Approximate values: calculated results with some random noise added.

Q: What is the approximate r2SCAN+rVV10 with HSE06 band edges valence band discontinuity ΔE_v (positive if higher in the bottom layer) for InSe on MoSeTe (remark: this method failed a lab check: barrier for holes)? A: about 1.70 eV.
For S_As-V_As in CuAu-I ordered InGaAs2 (P-4m2, an ordered alloy), the association energy for neutral pair from neutral constituents (energy released on pairing) at the approximate HSE level of theory is about 0.44 eV.
Within the approximate HSE approximation, the highest saddle-point energy for solute jumps for V_Ca-mediated Al_Ca diffusion in fluorite-type CaF2 (singly negative) takes the value 1.6 eV.
For reference, the approximate r2SCAN+rVV10 with HSE06 band edges conduction band discontinuity ΔE_c (positive if higher in the top layer) for the CaFI/GaS vdW heterojunction is about 1.70 eV.
Note that the approximate r2SCAN+rVV10 with HSE06 band edges Φ_Bn for P6_3mc Ru7B3(11-20)/Cmcm InBr(110) (remark: this method failed a lab check: a barrier's change between two metals on one substrate) is 1.42 eV.
For a P-3m1 HfSe2(0001)/R3m MoS2(0001) junction, the approximate r2SCAN+rVV10 work of separation (WoS) is 0.2 J m-2.
Turning to Ga_Mg-Ga_Mg in MgO, the approximate PBE0 transition level (0/2+) above E_v amounts to about 5.7 eV.
Approximate r2SCAN with HSE06 band edges predicts the Φ_Bp for Sc on O-terminated diamond(001) (remark: this method failed its lab check) to be about 1.97 eV.
The approximate PBE0 transition level (2-/0) above E_v for N_O-Zr_La in hexagonal La2O3 is 5.17 eV.
Within approximate r²SCAN, the E(solute at interface) − E(solute in bulk AlN) for As in place of N at the interface of AlN on GaN(0001) (2.85×10¹⁴ per cm²) comes to -1.59 eV.
The entry for Nb_Zr-O_i in monoclinic ZrO2 (P2_1/c) (remark: Nb_Zr–O_i(+1) is lower with its parts further apart) records the approximate PBE0 double donor level (+/2+) above E_v as about 1.3 eV.
In approximate r²SCAN, the energy difference ΔE (Ge site in the bulk-like region of Si0.5Ge0.5 minus main interfacial site) associated with Te incorporated on Ge or Si sites at the boundary between the Si0.5Ge0.5 layer and the underlying Si(110) (1.19×10¹⁴ per cm²) (remark: the alloy is an ordered stand-in) is about -0.04 eV.
For N_O-Y_Hf in HfZrO4 (Pc, an ordered alloy), the approximate HSE association energy for neutral pair from neutral constituents (energy released on pairing) is 1.51 eV.
The short answer is that the approximate r2SCAN with HSE06 band edges Φ_Bn for Si(110) covered by Hf5Ga3 (remark: this method failed its lab check) is about 0.3 eV.
The predicted barrier to long-range migration in three dimensions for V_O-mediated N_O diffusion in α-quartz GeO2 (singly negative) (remark: At the highest saddle the closed shell isn't the lowest electronic state), using approximate r²SCAN, is about 3.37 eV.
